According to ML-HSE06, the Cr_Nb defect in Ca2LaNbO6 (space group R3, no. 146) (remark: further charges may be stable) has a transition level above valence band (0/-1) of 1.56 eV. At the ML-r2SCAN with HSE06 band edges level, interstitial O in Al11O15P (space group P1) (remark: further charges may be stable) shows a transition level above valence band (0/-1) of 2.26 eV. At the ML-HSE06 level, the Fe_Ga defect in Ga2Si2O7 (space group P21/c, no. 14) (remark: further charges may be stable) shows a transition level above valence band (0/-1) of 4.01 eV. According to ML-HSE06, the S_As defect in SrAs2S4 (space group P1, no. 1) (remark: further charges may be stable) has a transition level above valence band (0/-1) of 0.85 eV. At the ML-r2SCAN with HSE06 band edges level, the Al_Sn defect in BeSnP2 (space group I-42d, no. 122) (remark: further charges may be stable) shows a transition level above valence band (0/-1) of 0.03 eV. At the ML-DD-RSH-CAM level, Ni on Ga's site in Ga(IO3)3 (space group P63) (remark: further charges may be stable) shows a transition level above valence band (0/-1) of 1.65 eV. At the ML-r2SCAN+rVV10 with HSE06 band edges level, the V_S defect in NaGeS2 (space group P-1, no. 2) (remark: further charges may be stable) shows a transition level above valence band (0/-1) of 2.43 eV. According to ML-HSE06, the Li_Mg defect in MgCdGe2As4 (space group I-4, no. 82) (remark: further charges may be stable) has a transition level above valence band (0/-1) of 0.01 eV. According to ML-r2SCAN+rVV10 with HSE06 band edges, the C_Sb defect in CuSbSe2 (copper antimony diselenide) (space group Pnma, no. 62) (remark: further charges may be stable) has a transition level above valence band (0/-1) of 0.07 eV. According to ML-r2SCAN with HSE06 band edges, the Ni_Cu defect in SrCuSF (space group P4/nmm, no. 129) (remark: further charges may be stable) has a transition level above valence band (0/-1) of 2.06 eV. According to ML-HSE06, the Cr_Ga defect in ordered Ga0.5Al0.5P (space group R3m, no. 160) (remark: further charges may be stable) has a transition level above valence band (0/-1) of 1.19 eV. According to ML-r2SCAN+rVV10 with HSE06 band edges, the V_Ge defect in GeSeO (space group P21/c, no. 14) (remark: further charges may be stable) has a transition level above valence band (0/-1) of 1.70 eV. At the ML-HSE06 level, the K_F defect in NdHf2F11 (space group Ibam, no. 72) (remark: further charges may be stable; 4f levels left out) shows a transition level above valence band (0/-1) of 8.11 eV. According to ML-HSE06, the V_Mn defect in CaMnSe2 (space group R-3m, no. 166) (remark: further charges may be stable) has a transition level above valence band (0/-1) of 0.34 eV. At the ML-HSE06 level, Fe on Zn's site in ZnS (space group P63mc) (remark: further charges may be stable) shows a transition level above valence band (0/-1) of 3.03 eV. According to ML-HSE06, the N_S defect in BS (boron monosulfide) (space group R-3m, no. 166) (remark: further charges may be stable) has a transition level above valence band (0/-1) of 0.68 eV.